Estimated by a model fitted to DFT

1. WC-type MoP(101̄1) on a marcasite-type CuSe₂(001) substrate: estimated r²SCAN+rVV10 work of separation 2.26 J/m²
2. orthorhombic CrB(111) on a tetragonal PrOCl(001) substrate: estimated r²SCAN+rVV10 (remark: this method failed a lab check: work of separation) work of separation 0.49 J/m²
3. monoclinic Ir₄Si₅(001) on a cubic Rb₂PtCl₆(111) substrate: estimated r²SCAN+rVV10 (remark: this method failed a lab check: work of separation) work of separation 1.16 J/m²
4. P63/mmc AlTi4N3(0001) on Imma BaAg2(011): estimated r²SCAN+rVV10 work of separation 2.22 J/m²
5. cubic MgAl₂O₄(110) on a perovskite LaLuO₃(100) substrate: estimated r²SCAN+rVV10 work of separation 2.72 J/m²
6. Cmcm YGe3(001) on P-6m2 WC(10-10): estimated r²SCAN+rVV10 work of separation 2.8 J/m²
7. cubic PbSe(111) on a trigonal MgBr₂(0001) substrate: estimated r²SCAN+rVV10 work of separation 0.15 J/m²
8. orthorhombic Mo₂C(010) on a L12 VIr₃(111) substrate: estimated r²SCAN+rVV10 work of separation 5.15 J/m²
9. trigonal GaPO₄(101̄0) on a tetragonal CdAs₂(110) substrate: estimated r²SCAN+rVV10 work of separation 0.69 J/m²
10. hexagonal Ru₂B₃(101̄2) on a tetragonal Ti₂N(110) substrate: estimated r²SCAN+rVV10 work of separation 5.27 J/m²
11. tetragonal NbAs(001) on a bcc W(100) substrate: estimated r²SCAN+rVV10 work of separation 4.78 J/m²
12. Fm-3m Au(110) on P42/mnm RuO2(110): estimated r²SCAN+rVV10 work of separation 1.31 J/m²
13. P63/mmc Cd(10-10) on Cmc21 Ge2ON2(110): estimated r²SCAN+rVV10 (remark: this method failed a lab check: work of separation) work of separation 1.38 J/m²
14. Fm-3m CoSi2(110) on Fm-3m La(110): estimated r²SCAN+rVV10 work of separation 3.66 J/m²
15. hexagonal NbSi₂(0001) on a Cu3Au-type PaIr₃(100) substrate: estimated r²SCAN+rVV10 work of separation 5.05 J/m²
16. Fm-3m Th(110) on Pnma NiGe(001): estimated r²SCAN+rVV10 work of separation 3.04 J/m²
17. fcc Ni(110) on an orthorhombic LaYO₃(001) substrate: estimated r²SCAN+rVV10 (remark: this method failed a lab check: work of separation) work of separation 2.16 J/m²
18. P63/mmc LaSeF(10-10) on Fm-3m RbF(100): estimated r²SCAN+rVV10 work of separation 0.41 J/m²
19. α-Ga(111) on a L10 NbIr(100) substrate: estimated r²SCAN+rVV10 work of separation 3.99 J/m²
20. tetragonal Ta₂Ni(211) on an antiperovskite Ti₃AlN(111) substrate: estimated r²SCAN+rVV10 work of separation 4.59 J/m²
21. tetragonal TaAs(001) on an orthorhombic NiGe(001) substrate: estimated r²SCAN+rVV10 work of separation 3.04 J/m²
22. CuPd(110) coating on YTaO₄(1̄11): estimated r²SCAN+rVV10 (remark: this method failed a lab check: a work of adhesion's change between two substrates) work of separation 0.96 J/m²
23. P63/mmc Mg(0001) on R3m InSe(0001): estimated r²SCAN+rVV10 (remark: this method failed a lab check: work of separation) work of separation 0.28 J/m²
24. tetragonal NbAs(001) on a hexagonal HfB₂(112̄0) substrate: estimated r²SCAN+rVV10 work of separation 4.64 J/m²